* 2L-BaSb$_{2}$F$_{12}$: ML-r2SCAN+rVV10 (remark: this method failed a lab check) work of separation W$_{sep}$ 0.284 J/m2